Crystal  Space group  System  Functional  Result
Ca6GaIn5  Cmmm  (010) facet  ML-DFT-r2SCAN  adsorption energy of H by r2SCAN -0.44 eV
Cs5Fe3O6  P2_12_12_1  -  ML-r²SCAN+U and HSE06  electronic permittivity 3.38
Al4Fe2La3Ni10Ru  R-3  -  ML-DFT-r2SCAN  plasma frequency 2.20 eV
Pt (111)/Ti-terminated CaTiO3 (010) (orthorhombic perovskite structure) interface  -  -  ML-r²SCAN+rVV10 with HSE06 band edges  electron barrier 1.11 eV